Surrogate-model predictions for materials that may not exist (not calculations):

When Ti3Sn7S20 in P2 is calculated with ML-HSE06 hybrid DFT, the normal-incidence reflectance below the band gap is 0.212.
When BaCu2Al3 in P6/mmm is calculated with ML-r2SCAN meta-GGA, the intensity reflection coefficient at 633 nm is 63.8 %.
We ran ML-r2SCAN meta-GGA on La2Ir3Zn2 in C2/m and found that its imaginary part of the dielectric constant at a wavelength of 633 nm is 22.0.
We ran ML-r2SCAN+rVV10 with HSE06 band edges on a PtO2(110) (Pnnm)/MgO(100) (Fm-3m) stack and found that its barrier height for electrons going from the substrate to the film is -4.21 eV.